Estimated by a model fitted to DFT

[ML-estimated r2SCAN+rVV10] Ir (111)/Th (111) interface: interfacial work of separation = 4.97 J/m^2
[ML-estimated r2SCAN+rVV10] PtGe2 (010)/MnPt (001) interface: interfacial work of separation = 3.3 J/m^2
[ML-estimated r2SCAN+rVV10] Cu(001) on SiC(110) (zinc blende structure) (remark: this method failed its lab check): interfacial work of separation = 2.88 J/m^2
[ML-estimated r2SCAN+rVV10] CoSi2 (110)/CuAu (110) interface: interfacial work of separation = 2.98 J/m^2
[ML-estimated r2SCAN+rVV10] MoB2 (01−12) with an Ir (001) overlayer (remark: this method has passed no lab check, and failed one on pairs that react): interfacial work of separation = 5.03 J/m^2
[ML-estimated r2SCAN+rVV10] I4/mmm Y2BiO2(101) on Cmc21 Si2N2O(110) (remark: this method failed a lab check: work of separation): interfacial work of separation = 1.67 J/m^2
[ML-estimated r2SCAN+rVV10] AlP (110)/MgF2 (100) interface: interfacial work of separation = 0.87 J/m^2
[ML-estimated r2SCAN+rVV10] Ca(001) on YSi(111) (CrB structure) (remark: this method has passed no lab check, and failed one on pairs that react): interfacial work of separation = 1.28 J/m^2
[ML-estimated r2SCAN+rVV10] Cu3Ge (100)/rhombohedral LaAlO3 (0001) interface (remark: this method failed a lab check: work of separation): interfacial work of separation = 0.83 J/m^2
[ML-estimated r2SCAN+rVV10] TiO (001)/Be (0001) interface: interfacial work of separation = 2.44 J/m^2
[ML-estimated r2SCAN+rVV10] P-3m1 PtSe2(0001) on P6/mmm NbB2(11-20): interfacial work of separation = 1.06 J/m^2
[ML-estimated r2SCAN+rVV10] baddeleyite-structured ZrO2 (001) with a Zr (0001) overlayer (remark: this method failed a lab check: a work of adhesion's change between two substrates): interfacial work of separation = 2.73 J/m^2
[ML-estimated r2SCAN+rVV10] Cr (110)/InP (110) interface (remark: this method failed a lab check: work of separation): interfacial work of separation = 2.47 J/m^2
[ML-estimated r2SCAN+rVV10] P2/c LuTaO4(010) on P21/c BaO2H2(001): interfacial work of separation = 0.92 J/m^2
[ML-estimated r2SCAN+rVV10] NbP (101)/Sc3InN (111) interface: interfacial work of separation = 3.41 J/m^2
[ML-estimated r2SCAN+rVV10] TiSe2 (0001)/ThN (100) interface: interfacial work of separation = 1.85 J/m^2
[ML-estimated r2SCAN+rVV10] YB12 (111)/Er (0001) interface: interfacial work of separation = 4.75 J/m^2
[ML-estimated r2SCAN+rVV10] LaScO3 (010) with a Sc (0001) overlayer (remark: this method failed a lab check: a work of adhesion's change between two substrates): interfacial work of separation = 2.14 J/m^2
[ML-estimated r2SCAN+rVV10] TaO2 (110)/TiAl3 (112) interface: interfacial work of separation = 1.91 J/m^2
[ML-estimated r2SCAN+rVV10] ZrRh3 (111)/KH (100) interface (remark: this method failed a lab check: work of separation): interfacial work of separation = 1.22 J/m^2
[ML-estimated r2SCAN+rVV10] NbGe2 (0001)/PaN (100) interface: interfacial work of separation = 2.52 J/m^2
[ML-estimated r2SCAN+rVV10] Pm-3m ZrRh3(100) on P63/mcm Hf5Ge3(10-10): interfacial work of separation = 5.47 J/m^2
[ML-estimated r2SCAN+rVV10] P6/mmm ZrB2(10-11) on P-43m Cu3NbS4(110) (remark: this method failed a lab check: work of separation): interfacial work of separation = 1.64 J/m^2
[ML-estimated r2SCAN+rVV10] rock salt-structured TaN (001) with a Rh (001) overlayer (remark: this method has passed no lab check, and failed one on pairs that react): interfacial work of separation = 4.42 J/m^2
[ML-estimated r2SCAN+rVV10] YH2 (111)/Li2O (111) interface (remark: this method failed a lab check: work of separation): interfacial work of separation = 0.34 J/m^2
[ML-estimated r2SCAN+rVV10] SrPo (100)/SnO (001) interface: interfacial work of separation = 0.32 J/m^2
[ML-estimated r2SCAN+rVV10] Na (100)/MgCu2 (110) interface: interfacial work of separation = 1.28 J/m^2
[ML-estimated r2SCAN+rVV10] Pnma PtGe(001) on P63/mmc Sr(0001): interfacial work of separation = 2.16 J/m^2
[ML-estimated r2SCAN+rVV10] RhSi (100)/TaSi2 (10-11) interface: interfacial work of separation = 3.37 J/m^2
[ML-estimated r2SCAN+rVV10] Ga2Te5 (121)/NiO (100) interface: interfacial work of separation = 0.72 J/m^2
[ML-estimated r2SCAN+rVV10] Im-3m W(110) on P63/mmc Re(10-11): interfacial work of separation = 6.31 J/m^2
[ML-estimated r2SCAN+rVV10] TiAl (001)/PdP2O6 (210) interface (remark: this method failed a lab check: work of separation): interfacial work of separation = 4.01 J/m^2